Learned estimates of DFT results (not simulated directly)

compound  space group  system  theory  formation energy [eV]
monoclinic Cr6Ga2N  P21, monoclinic  neutral nitrogen vacancy defect, N-rich  ML-r2SCAN  2.45
orthorhombic AgGaSeS  I212121, orthorhombic  neutral silver vacancy defect, Ag-rich  ML-r2SCAN  0.80